Machine-learning estimates (not first-principles results)

Calculations on AgPdTi2F11 (F-43m) with ML-r2SCAN+U and HSE06 yield an ε_∞ of 2.50.
With ML-r2SCAN meta-GGA, we obtain for the (001) surface of Y4Mg3Ag (P4/mmm) a work function Φ of 3.41 eV.
With ML-r2SCAN meta-GGA, we obtain for Al in Ir at 700 K a Gibbs free energy of grain boundary segregation of -0.23 eV.
With ML-r2SCAN meta-GGA, we obtain for Sc4Zn3Cu6Pd3 (P2/c) an incompressibility of 120 GPa.
With ML-r2SCAN meta-GGA, we obtain for a (110) slab of orthorhombic MgIr2O5 (Pbcn, #60) (from the bulk band edges) an IP of 5.61 eV.
With ML-r2SCAN meta-GGA, we obtain for TlRu(VO4)2 (R-3) an average electron effective mass of 5.4 m_e.
With ML-r2SCAN+rVV10, we obtain for trigonal Be2In2Se5 (P-3m1, #164) an incompressibility of 38.9 GPa.
Calculations on trigonal Sr2Au2Zn (P-3m1, #164) with ML-r2SCAN meta-GGA yield an estimated band-gap energy of 0.00 eV.